# Neural-network predictions for materials that may not exist

According to ML-HSE06, antisite Sc on the Ge sublattice in tetragonal MgSc<sub>2</sub>GeN<sub>4</sub> (I-42m) (remark: further charges may be stable) has a trap level E<sub>t</sub> − E<sub>v</sub> (0/1−) of 0.56 eV. According to ML-r²SCAN+rVV10 with HSE06 band edges, interstitial Cs in Cs2TlBi (P21/m) (remark: further charges may be stable) has a trap level E<sub>t</sub> − E<sub>v</sub> (0/1−) of 0.86 eV. According to ML-r²SCAN with HSE06 band edges, Co on La's site in CaLa2S4 (Pnma) (remark: further charges may be stable) has a trap level E<sub>t</sub> − E<sub>v</sub> (0/1−) of 1.06 eV. At the ML-r²SCAN with HSE06 band edges level, a Rb substitutional on Ba in tetragonal barium strontium gold oxide (BaSr<sub>4</sub>Au<sub>2</sub>O<sub>8</sub>) (I4/mmm) (remark: further charges may be stable) shows a trap level E<sub>t</sub> − E<sub>v</sub> (0/1−) of 0.55 eV. At the ML-HSE06 level, a Ce substitutional on Ge in monoclinic LiZn<sub>4</sub>Cu<sub>7</sub>Ge<sub>4</sub>Se<sub>12</sub>S<sub>4</sub> (Cc) (remark: further charges may be stable) shows a trap level E<sub>t</sub> − E<sub>v</sub> (0/1−) of 0.74 eV. According to ML-DD-RSH-CAM, a C substitutional on P in monoclinic strontium phosphide (Sr<sub>3</sub>P<sub>14</sub>) (P2<sub>1</sub>/c) (remark: further charges may be stable) has a trap level E<sub>t</sub> − E<sub>v</sub> (0/1−) of 0.89 eV. According to ML-r²SCAN with HSE06 band edges, antisite N on the O sublattice in rhombohedral Ba<sub>2</sub>MgGe<sub>6</sub>O<sub>6</sub>N<sub>6</sub> (R-3) (remark: further charges may be stable) has a trap level E<sub>t</sub> − E<sub>v</sub> (0/1−) of 1.79 eV. According to ML-r²SCAN+rVV10 with HSE06 band edges, a Zn substitutional on Ge in orthorhombic HfZr<sub>2</sub>Ge<sub>3</sub>Te<sub>6</sub>S<sub>3</sub> (Pnma) (remark: further charges may be stable) has a trap level E<sub>t</sub> − E<sub>v</sub> (0/1−) of 0.85 eV. According to ML-r²SCAN with HSE06 band edges, the Ti vacancy in hexagonal beryllium titanium nitride (Be<sub>5</sub>TiN<sub>4</sub>) (P6<sub>3</sub>/mmc) (remark: further charges may be stable) has a trap level E<sub>t</sub> − E<sub>v</sub> (0/1−) of 0.36 eV. At the ML-r²SCAN with HSE06 band edges level, a Nd substitutional on Ca in orthorhombic strontium calcium sulfide (SrCa<sub>3</sub>S<sub>4</sub>) (Cmmm) (remark: further charges may be stable; 4f levels left out) shows a trap level E<sub>t</sub> − E<sub>v</sub> (0/1−) of 3.55 eV. According to ML-HSE06, the K vacancy in trigonal potassium yttrium magnesium selenide (KYMg<sub>4</sub>Se<sub>6</sub>) (P-3m1) (remark: further charges may be stable) has a trap level E<sub>t</sub> − E<sub>v</sub> (0/1−) of 0.28 eV. According to ML-DD-RSH-CAM, As vacancy in SrCaBe2Sn4As8 (P-1) (remark: further charges may be stable) has a trap level E<sub>t</sub> − E<sub>v</sub> (0/1−) of 0.35 eV. At the ML-r²SCAN with HSE06 band edges level, Fe on Nb's site in AlNbO4 (C2/m) (remark: further charges may be stable) shows a trap level E<sub>t</sub> − E<sub>v</sub> (0/1−) of 2.08 eV. At the ML-r²SCAN with HSE06 band edges level, Al on Zr's site in ZnZrO3 (Pbam) (remark: further charges may be stable) shows a trap level E<sub>t</sub> − E<sub>v</sub> (0/1−) of 0.93 eV. At the ML-r²SCAN with HSE06 band edges level, a C substitutional on O in hexagonal zinc(II) oxide (ZnO) (P6<sub>3</sub>mc) (remark: further charges may be stable) shows a trap level E<sub>t</sub> − E<sub>v</sub> (0/1−) of 2.23 eV. At the ML-HSE06 level, Al vacancy in Ag2GaAlTe4 (I-4) (remark: further charges may be stable) shows a trap level E<sub>t</sub> − E<sub>v</sub> (0/1−) of 0.33 eV. At the ML-DD-RSH-CAM level, a S substitutional on P in tetragonal Cd<sub>2</sub>SnSiP<sub>4</sub> (I-4) (remark: further charges may be stable) shows a trap level E<sub>t</sub> − E<sub>v</sub> (0/1−) of 1.68 eV. According to ML-r²SCAN with HSE06 band edges, a N substitutional on O in monoclinic thallium tellurite (Tl<sub>2</sub>TeO<sub>3</sub>) (P2<sub>1</sub>/c) (remark: further charges may be stable) has a trap level E<sub>t</sub> − E<sub>v</sub> (0/1−) of 1.03 eV. According to ML-r²SCAN+rVV10 with HSE06 band edges, a Pt substitutional on Bi in orthorhombic barium bismuth indium sulfide (Ba<sub>2</sub>BiInS<sub>5</sub>) (Cmc2<sub>1</sub>) (remark: further charges may be stable) has a trap level E<sub>t</sub> − E<sub>v</sub> (0/1−) of 0.95 eV. At the ML-HSE06 level, Cl on S's site in ZnS (P63mc) (remark: further charges may be stable) shows a trap level E<sub>t</sub> − E<sub>v</sub> (0/1−) of 3.39 eV. At the ML-r²SCAN+rVV10 with HSE06 band edges level, the Sb vacancy in tetragonal strontium beryllium antimonide (Sr<sub>2</sub>BeSb<sub>2</sub>) (P4<sub>2</sub>/mcm) (remark: further charges may be stable) shows a trap level E<sub>t</sub> − E<sub>v</sub> (0/1−) of 0.90 eV. According to ML-DD-RSH-CAM, Sn on Se's site in Pb2SnSe4 (P-3) (remark: further charges may be stable) has a trap level E<sub>t</sub> − E<sub>v</sub> (0/1−) of 0.99 eV. According to ML-r²SCAN with HSE06 band edges, a Mg substitutional on Y in hexagonal Y<sub>3</sub>CuGeSe<sub>7</sub> (P6<sub>3</sub>) (remark: further charges may be stable) has a trap level E<sub>t</sub> − E<sub>v</sub> (0/1−) of 0.39 eV. At the ML-r²SCAN+rVV10 with HSE06 band edges level, a Mg substitutional on Cu in tetragonal Cu<sub>16</sub>Cd<sub>8</sub>Sn<sub>7</sub>MoTe<sub>32</sub> (I-42m) (remark: further charges may be stable) shows a trap level E<sub>t</sub> − E<sub>v</sub> (0/1−) of 0.82 eV. According to ML-r²SCAN with HSE06 band edges, a B substitutional on O in orthorhombic lead carbonate (PbCO<sub>3</sub>) (Pnma) (remark: further charges may be stable) has a trap level E<sub>t</sub> − E<sub>v</sub> (0/1−) of 2.94 eV. At the ML-HSE06 level, S on H's site in TmHS (P-6m2) (remark: further charges may be stable; 4f levels left out) shows a trap level E<sub>t</sub> − E<sub>v</sub> (0/1−) of 2.23 eV. According to ML-DD-RSH-CAM, interstitial F in rhombohedral aluminium fluoride (AlF<sub>3</sub>) (R-3c) (remark: further charges may be stable) has a trap level E<sub>t</sub> − E<sub>v</sub> (0/1−) of 6.17 eV. According to ML-HSE06, a Fe substitutional on Nb in orthorhombic NaNb<sub>2</sub>As<sub>3</sub>O<sub>11</sub> (Fddd) (remark: further charges may be stable) has a trap level E<sub>t</sub> − E<sub>v</sub> (0/1−) of 0.81 eV. According to ML-r²SCAN with HSE06 band edges, a Co substitutional on Sn in orthorhombic strontium tin sulfide (SrSnS<sub>3</sub>) (Pnma) (remark: further charges may be stable) has a trap level E<sub>t</sub> − E<sub>v</sub> (0/1−) of 0.72 eV. According to ML-r²SCAN+rVV10 with HSE06 band edges, antisite Te on the Zn sublattice in monoclinic calcium zinc telluride (Ca<sub>2</sub>ZnTe<sub>3</sub>) (Cc) (remark: further charges may be stable) has a trap level E<sub>t</sub> − E<sub>v</sub> (0/1−) of 1.61 eV. At the ML-HSE06 level, the Nb vacancy in rhombohedral sodium niobium molybdenum sulfide (Na<sub>2</sub>Nb<sub>2</sub>MoS<sub>6</sub>) (R32) (remark: further charges may be stable) shows a trap level E<sub>t</sub> − E<sub>v</sub> (0/1−) of 0.48 eV. According to ML-HSE06, S vacancy in Ca3CdS4 (P-43m) (remark: further charges may be stable) has a trap level E<sub>t</sub> − E<sub>v</sub> (0/1−) of 3.77 eV.